Machine-learning estimates, not calculations

film of HfW₂(111) on Fe₃C(010) by surrogate r2SCAN+rVV10 -> work of separation per unit area 5.6 J/m^2
film of WC(112̄0) on NiSi(011) by surrogate r2SCAN+rVV10 -> work of separation per unit area 4.3 J/m^2
film of V₂AlC(101̄0) on NdSe(100) by surrogate r2SCAN+rVV10 -> work of separation per unit area 1.4 J/m^2
film of VNi₃(001) on Ca₃BiN(100) by surrogate r2SCAN+rVV10 (remark: this method failed a lab check: work of separation) -> work of separation per unit area 2.1 J/m^2
Fe(110) on a Ti-terminated Ti₂GaC(0001) (211 MAX structure) substrate by surrogate r2SCAN+rVV10 (remark: this method has passed no lab check, and failed one on pairs that react) -> interface separation energy 4.8 J/m^2
film of LaPt₂(111) on CuAu₃(100) by surrogate r2SCAN+rVV10 -> work of separation per unit area 2.9 J/m^2
CuAu(101) on HfO2(−111) (baddeleyite structure) by surrogate r2SCAN+rVV10 (remark: this method failed a lab check: a work of adhesion's change between two substrates) -> interface separation energy 0.9 J/m^2
film of Ga(100) on IrO₂(101) by surrogate r2SCAN+rVV10 -> work of separation per unit area 2.7 J/m^2
film of NbB₂(0001) on BaMg₂As₂(0001) by surrogate r2SCAN+rVV10 (remark: this method failed a lab check: work of separation) -> work of separation per unit area 2.1 J/m^2
Fd-3m C(111) on Fmmm Rb2P3(111) by surrogate r2SCAN+rVV10 -> work of separation per unit area 1.3 J/m^2
film of PdSi(101) on Y₃Ge₅(010) by surrogate r2SCAN+rVV10 -> work of separation per unit area 2 J/m^2
film of Ta₂Si(112) on TaN(112̄0) [P6̄m2] by surrogate r2SCAN+rVV10 -> work of separation per unit area 5.1 J/m^2
P21/m Pt6Si5(001) on Pnma MoO3(100) by surrogate r2SCAN+rVV10 (remark: this method failed a lab check: work of separation) -> work of separation per unit area 1.1 J/m^2
Pm-3n W(111) on I41/amd LuVO4(100) by surrogate r2SCAN+rVV10 (remark: this method failed a lab check: work of separation) -> work of separation per unit area 2 J/m^2
Pm-3m SrTiO3(110) on R-3m AgScO2(01-12) by surrogate r2SCAN+rVV10 -> work of separation per unit area 1.3 J/m^2
film of VRh₃(100) on Hf₅Te₄(110) by surrogate r2SCAN+rVV10 -> work of separation per unit area 2.6 J/m^2
film of Ru(101̄1) on Fe₂O₃(011̄2) by surrogate r2SCAN+rVV10 (remark: this method failed a lab check: work of separation) -> work of separation per unit area 2.2 J/m^2
I4/mmm Ba3In2O6(001) on R-3m CuRhO2(10-11) by surrogate r2SCAN+rVV10 -> work of separation per unit area 0.8 J/m^2
film of Hf₂Si(211) on Cu(111) by surrogate r2SCAN+rVV10 -> work of separation per unit area 3.5 J/m^2
film of IrGe(001) on Co₂Si(100) by surrogate r2SCAN+rVV10 -> work of separation per unit area 3.7 J/m^2
film of Pt₂Si(101) on Zr₂InN(0001) by surrogate r2SCAN+rVV10 -> work of separation per unit area 4.3 J/m^2
Fm-3m Pt(111) on F-43m NiMnSb(110) by surrogate r2SCAN+rVV10 -> work of separation per unit area 3.6 J/m^2
film of ErMg(110) on ZrSi₂(021) by surrogate r2SCAN+rVV10 -> work of separation per unit area 2.8 J/m^2
I41md TaP(001) on Pnma IrSi(101) by surrogate r2SCAN+rVV10 -> work of separation per unit area 4.7 J/m^2
Pnma Cr3C2(001) on I-42d CdSnAs2(100) by surrogate r2SCAN+rVV10 (remark: this method failed a lab check: work of separation) -> work of separation per unit area 2.3 J/m^2
film of Si(111) on GeSb₂Te₄(0001) by surrogate r2SCAN+rVV10 -> work of separation per unit area 1 J/m^2
film of HfGe₂(021) on Fe₃Si(110) by surrogate r2SCAN+rVV10 -> work of separation per unit area 2.8 J/m^2
film of Pd₃S(001) on CaMg₂Sb₂(101̄1) by surrogate r2SCAN+rVV10 (remark: this method failed a lab check: work of separation) -> work of separation per unit area 1.9 J/m^2
film of VH₂(111) on NbP(103) by surrogate r2SCAN+rVV10 -> work of separation per unit area 2.1 J/m^2
film of MoP₂(111) on AgGaTe₂(101) by surrogate r2SCAN+rVV10 (remark: this method failed a lab check: work of separation) -> work of separation per unit area 0.9 J/m^2
film of ZnSiN₂(010) on LuNbO₄(010) by surrogate r2SCAN+rVV10 -> work of separation per unit area 2.3 J/m^2
Al(001) on a Ca-terminated CaSnO₃(010) (orthorhombic perovskite structure) substrate by surrogate r2SCAN+rVV10 (remark: this method failed a lab check: a work of adhesion's change between two substrates) -> interface separation energy 1.4 J/m^2